Learned estimates of DFT results for real and hypothetical materials

Calculations on Ba3Al2O6 (No. 167) with ML-r2SCAN meta-GGA yield a net spin moment of 0.000 μB per atom.